Estimates, from a fitted model

Columns: ML-estimated total thermal conductivity [W/mK]; ML-estimated Debye temperature [K]; ML-estimated volume per atom [Å³]; ML-estimated elastic modulus E [gigapascals]; ML-estimated bulk modulus B [GPa]
Li0.71Ag0.29InSe2 (space group Pna21) 1.5, 207, 25.9, 39.8, 37.0
BaNdFeO4 3.1, 398, 14.43, 153, 126
Lu2W5Se13 3.3, 210, 21.6, 77, 56
Ni0.08Co0.92O 7.7, 504, 9.67, 174, 177
LiEuS2 2.8, 284, 20.9, 66, 53
H3NiO7SSc (space group Pnma) 2.7, 500, 9.89, 91, 67
K3VSe4 0.9, 159, 31.2, 17.2, 17.7
Al3Ag8S6 0.48, 198, 19.42, 47.7, 63
Rb2Lu2SiAg2S7 0.68, 214, 23.9, 52, 41.2
BeAl1.98Cr0.02O4 29, 1045, 8.17, 397, 243
Hg0.88Mn0.12Te 0.73, 128, 31.9, 37.4, 40.5
K3Pr(CrO4)2 1.6, 310, 16.41, 56, 47.8
La0.1Ce0.9O1.885 7.9, 447, 13.68, 208, 191
Fe2CuS4 3.9, 341, 16.37, 89, 91
Li3MgZn3SiP5 3.7, 435, 17.41, 107, 66
Ca3.5Sr0.5ErB3O10 2.1, 491, 12.52, 117, 105
Na6PS5Cl 1.1, 287, 22.3, 31.7, 27.3
Ca4P2S 2.2, 393, 24.3, 82, 53
RbNdZr2O6 2.7, 496, 14.48, 198, 140
CsK2BiP2S8 0.57, 186, 27.7, 24.9, 17.7
AgLaO2 4.7, 250, 19.25, 73, 94
Ba4ErB3O10 (space group Cm) 1.6, 333, 15.05, 87, 78
NiSO2 5.6, 436, 12.39, 109, 75
HfRhSb 10, 297, 20.0, 179, 146